Machine-learning estimates, not calculations

theta-alumina (C2/m, #12), Al$_\text{i}$–Ba$_\text{Al}$ center by ML-estimated HSE06 => binding energy of the complex (positive = bound) for neutral defects 6.14 eV
4H-silicon carbide, S$_\text{C}$–N$_\text{Si}$ center by ML-predicted HSE06 => binding energy of the complex (positive = bound) for (N$_\text{Si}$-S$_\text{C}$)[+3] formed from N$_\text{Si}$[+1] + S$_\text{C}$[+2] -0.47 eV
monoclinic ZrO2 (P21/c), Cd on Zr's site next to Si on Zr's site by ML-estimated HSE06 => binding energy of the complex (positive = bound) for Fermi level at the host's own trapped hole's level 0.55 eV
diamond-cubic Ge (Fd-3m), Au on Ge's site next to Sb on Ge's site by ML-estimated HSE06 => binding energy of the complex (positive = bound) for (Au$_\text{Ge}$-Sb$_\text{Ge}$)[-1] formed from Au$_\text{Ge}$[-2] + Sb$_\text{Ge}$[+1] 0.78 eV
hexagonal lanthanum oxide (P$\bar{3}$m1, #164), H$_\text{i}$–Zn$_\text{La}$ center by ML-estimated HSE06 => binding energy of the complex (positive = bound) for neutral defects 4.88 eV
gallium nitride, Ga$_\text{i}$–Ga$_\text{i}$ center by surrogate HSE06 => binding energy of the complex (positive = bound) for (Ga$_\text{i}$-Ga$_\text{i}$)[+4] formed from Ga$_\text{i}$[+2] + Ga$_\text{i}$[+2] -1.01 eV
beta-Ga2O3 (C2/m), Re on Ga's site next to interstitial H by ML-estimated HSE06 => binding energy of the complex (positive = bound) for neutral defects 0.19 eV
CuAu-type In$_{0.5}$Ga$_{0.5}$As, Fe$_\text{i}$–Mo$_\text{Ga}$ center, compositionally ordered alloy by surrogate HSE06 => binding energy of the complex (positive = bound) for (Mo$_\text{Ga}$-Fe$_\text{i}$)[+1] formed from Mo$_\text{Ga}$[0] + Fe$_\text{i}$[+1] 0.37 eV
indium phosphide, Fe$_\text{i}$–Sn$_\text{In}$ center by estimated HSE06 => binding energy of the complex (positive = bound) for Fermi energy at the valence band edge -0.57 eV
ordered Hf$_{0.5}$Zr$_{0.5}$O$_2$ (Pc, #7), O$_\text{Zr}$–Mg$_\text{Hf}$ center, compositionally ordered alloy by ML-HSE06 => binding energy of the complex (positive = bound) for (Mg$_\text{Hf}$-O$_\text{Zr}$)[-3] formed from Mg$_\text{Hf}$[-2] + O$_\text{Zr}$[-1] 0.3 eV
monoclinic hafnium oxide, Zr$_\text{Hf}$–Mo$_\text{Hf}$ center by estimated HSE06 => binding energy of the complex (positive = bound) for Fermi energy at mid-gap -0.02 eV
α-quartz silica (P3$_2$21, #154), Te$_\text{O}$–Al$_\text{Si}$ center by ML-estimated HSE06 => binding energy of the complex (positive = bound) for neutral defects 2.55 eV
tetragonal SrTiO3 (I4/mcm), B on Sr's site next to Sn on Ti's site by ML-HSE06 => binding energy of the complex (positive = bound) for Fermi energy at mid-gap 0.08 eV
silicon, C$_\text{i}$–V$_\text{Si}$ center by ML-estimated HSE06 => binding energy of the complex (positive = bound) for (V$_\text{Si}$-C$_\text{i}$)[+1] formed from V$_\text{Si}$[0] + C$_\text{i}$[+1] 3.17 eV
cubic BAs (F-43m), Sn on B's site next to a vacancy of B by estimated HSE06 => binding energy of the complex (positive = bound) for neutral defects 2.32 eV
wurtzite AlN (P63mc), Ge on Al's site next to N on Al's site by ML-HSE06 => binding energy of the complex (positive = bound) for (Ge$_\text{Al}$-N$_\text{Al}$)[-2] formed from Ge$_\text{Al}$[+1] + N$_\text{Al}$[-3] 1.92 eV